compound  symmetry  functional  predicted energy band gap [eV]
LiZn6Pt5  Immm, orthorhombic  ML-r2SCAN  0.00